Estimates, from a fitted model

# ML-estimated lattice parameter a [Angstrom]; ML-estimated characteristic Debye temperature [kelvin]; ML-estimated coefficient of linear thermal expansion [10⁻⁶/K]
Cs3Cu2F7 (cesium copper fluoride) (I4/mmm, #139) | 5.774 200 24
AgCd2InSe4 (F-43m) | 6.32 170 3.9
ZrFeBr6 (zirconium iron bromide) (P-31c, #163) | 6.75 140 25
Al2NiSi (aluminum nickel silicide) (Pm-3m, #221) | 4.333 500 13
Sr2Ba2Sb2O (I4/mmm, #139) | 4.984 210 17
Co0.92Cu0.08PtF6 (cobalt copper platinum fluoride) (R-3, #148) | 5.053 270 16
Rb3Ba2B6O12F (P6_3/m, #176) | 9.38 340 19
intermetallic Bi2HoPd5 (I4/mmm, #139) | 6.273 180 15
V2CrW (Fm-3m) | 3.832 370 7.7
Ag2FeSiS4 (I-42m, #121) | 5.868 250 7.1
Mn0.3Fe1.7S (manganese iron sulfide) (Fd-3m, #227) | 8.83 360 15
HoAs12Ru4 (Im-3, #204) | 8.39 360 9
MgCaGeH (P4/nmm, #129) | 4.370 400 18
TaCrPdAl (F-43m) | 6.43 380 8
SrZnFe2O4 (P4/mmm, #123) | 4.193 410 12
intermetallic Ni0.1Pt0.9 (Fm-3m, #225) | 6.52 250 10
CoCrSn (P63/mmc) | 4.743 330 14
Ca4TaEr3O12 (R-3m) | 7.47 440 9
Eu3Bi0.9B0.1WO9 (P3, #143) | 8.85 340 8
ZnNdAsS (P4/nmm, #129) | 4.137 300 13
Ba4P6ON12 (I-43m, #217) | 8.82 460 9
intermetallic ErZrNi4Ga2 (P-6m2, #187) | 5.691 320 12
intermetallic DyTiSn11 (I4/mmm, #139) | 7.49 220 17
GdSi3Ru (I4mm, #107) | 4.140 380 10
Gd0.7Er0.3VO4 (gadolinium erbium vanadium oxide) (I4_1/amd, #141) | 7.19 400 4.7
CrFeAgF6 (chromium iron silver fluoride) (Fd-3m, #227) | 8.35 300 12
CeGe4As12 (Im-3) | 9.43 280 12
intermetallic V2Pd6W (I4/mmm, #139) | 3.852 350 11
CuInSe0.21S1.79 (I-42d, #122) | 5.684 270 9
GdBa2VO6 (gadolinium barium vanadium oxide) (Fm-3m, #225) | 8.04 370 8.0
Nb0.2Hf0.8C (Fm-3m) | 4.810 580 7.6
Mg0.7Sn0.3 (P63/mmc) | 6.41 330 18